These calculated values have been blurred a little, so none is exact

Crystal  Space group  System  Method  Remark  Result
ZnS  F-43m  Ti migration by the interstitial mechanism, zinc-blende, charge +1, unpaired electrons: 3  approximate DFT-HSE06  If the spin changes on the way, to 1 unpaired electrons, the barrier in r2SCAN could be as low as 1.22 eV; If the spin changes on the way, to 1 unpaired electrons, the barrier in HSE06 could be as low as 1.34 eV  E$_m$ (3D) 1.24 eV
bulk 2H-tungsten diselenide  -  N–vacancy pair moving on the Se sublattice, q=+1  approximate DFT-r2SCAN  -  migration energy barrier E$_m$ parallel to the (0 0 1) plane 3.26 eV
bixbyite indium(III) oxide  -  Cl–vacancy pair moving on the O sublattice, q=+3  approximate DFT-r2SCAN  -  E$_m$ (3D) 2.16 eV
α-quartz silica  -  $\mathrm{Pd_{i}}$ diffusion, q=0  approximate DFT-r2SCAN  -  [0 0 1] migration barrier 0 eV
rock-salt titanium carbide  -  $\mathrm{F_{i}}$ diffusion  approximate DFT-r2SCAN  -  E$_m$ (3D) 4.99 eV
rhombohedral LAO  -  $\mathrm{Zr_{i}}$ diffusion, q=+4  approximate DFT-HSE06  In r2SCAN a form with the displaced host atom further from the guest, or the host further rearranged, lies up to 0.5 eV below the lowest compact form  E$_m$ (3D) 2.53 eV
β-gallium(III) oxide  -  $\mathrm{C_{i}}$ diffusion, q=+4  approximate DFT-r2SCAN  -  [0 1 0] migration barrier 0.9 eV
diamond-cubic germanium  -  interstitial vanadium diffusion, q=+2, unpaired electrons: 3  approximate DFT-HSE06  -  E$_m$ (3D) 0.97 eV
HfO2  Pca21  Au migration by the interstitial mechanism, polar orthorhombic, charge -1  approximate DFT-HSE06  In r2SCAN a form with the displaced host atom further from the guest, or the host further rearranged, lies up to 0.1 eV below the lowest compact form  [0 0 1] migration barrier 1.27 eV
WS2  P63/mmc  C migration by the interstitial mechanism, bulk 2H, charge 0  approximate DFT-r2SCAN  -  migration energy barrier E$_m$ parallel to the (0 0 1) plane 2.37 eV
wurtzite gallium nitride  -  Sc–vacancy pair moving on the Ga sublattice, q=-3  approximate DFT-HSE06  -  migration energy barrier E$_m$ parallel to the (0 0 1) plane 2.33 eV
diamond-cubic carbon  -  $\mathrm{He_{i}}$ diffusion, q=0  approximate DFT-r2SCAN  -  E$_m$ (3D) 2.32 eV